crystal & method & remark & interface separation energy [J/m2] \\
\hline
RuO$_{2}$(100)/ZnV$_{2}$O$_{6}$(10$\bar{1}$) interface, lattice match 2 & ML-r2SCAN+rVV10 & this method failed a lab check & 1.0 \\
Ibam SiSe2(100) on F-43m TiPtSn(110) & ML-r2SCAN+rVV10 & this method failed a lab check & 0.8 \\
BiTi$_{8}$O$_{7}$(010)/AlInN$_{2}$(010) [wurtzite (10-10)] interface & ML-r2SCAN+rVV10 & this method failed a lab check & 2.0 \\
Zr$_{5}$Si$_{3}$(10$\bar{1}$0)/AuI(001) interface & ML-r2SCAN+rVV10 & this method failed a lab check & 2.0 \\
BaGeF$_{6}$(01$\bar{1}$2)/Ba$_{2}$ZrO$_{4}$(110) interface & ML-r2SCAN+rVV10 & this method failed a lab check & 0.9 \\
Ti$_{3}$SiC$_{2}$(0001)/Sr$_{2}$ZnN$_{2}$(001) interface & ML-r2SCAN+rVV10 & this method failed a lab check & 2.2 \\
LiTl(110)/InPS$_{4}$(100) interface & ML-r2SCAN+rVV10 & this method failed a lab check & 1.0 \\
RuSe$_{2}$(100)/AlAs(100) interface & ML-r2SCAN+rVV10 & this method failed a lab check & 1.5 \\
hexagonal C(0001)/Ti$_{5}$Se$_{4}$(100) interface & ML-r2SCAN+rVV10 & this method failed a lab check & 0.3 \\
Fm-3m TiN(100) on I4/m Ti4O5(100) & ML-r2SCAN+rVV10 & this method failed a lab check & 2.4 \\
TiN(100)/AlWO$_{4}$(20$\bar{1}$) interface & ML-r2SCAN+rVV10 & this method failed a lab check & 1.2 \\
Pt(100)/Mg$_{4}$Nb$_{2}$O$_{9}$(0001) interface & ML-r2SCAN+rVV10 & this method failed a lab check & 1.0 \\
Na(110)/ZrN(100) interface & ML-r2SCAN+rVV10 & this method failed a lab check & 0.6 \\
Al(100)/Ni$_{2}$Ge(101) interface, lattice match 3 & ML-r2SCAN+rVV10 & this method failed a lab check & 3.3 \\
PrCd(100)/Te$_{3}$SeO$_{8}$(001) interface & ML-r2SCAN+rVV10 & this method failed a lab check & 4.9 \\
WTe$_{2}$(001)/MoSe$_{2}$(0001) interface & ML-r2SCAN+rVV10 & this method failed a lab check & 0.3 \\
NbFeSb(110)/Si(100) interface & ML-r2SCAN+rVV10 & this method failed a lab check & 2.7 \\
PtSi(101)/MnAl(101) interface & ML-r2SCAN+rVV10 & this method failed a lab check & 3.1 \\
TbZn(110)/AlSb(110) interface & ML-r2SCAN+rVV10 & this method failed a lab check & 1.7 \\
YZn(110)/HgI$_{2}$(001) interface, lattice match 2 & ML-r2SCAN+rVV10 & this method failed a lab check & 1.7 \\
KLaS$_{2}$(0001)/CaMg$_{2}$Sb$_{2}$(10$\bar{1}$1) interface & ML-r2SCAN+rVV10 & this method failed a lab check & 0.4 \\
MgBr$_{2}$(0001)/RbHoO$_{2}$(10$\bar{1}$4) interface & ML-r2SCAN+rVV10 & this method failed a lab check & 0.2 \\
Ag$_{3}$Sn(001)/W$_{2}$C(101) interface & ML-r2SCAN+rVV10 & this method failed a lab check & 2.8 \\
Fddd TiGe2(001) on Pm-3m LaAlO3(110) & ML-r2SCAN+rVV10 & this method failed a lab check & 1.4 \\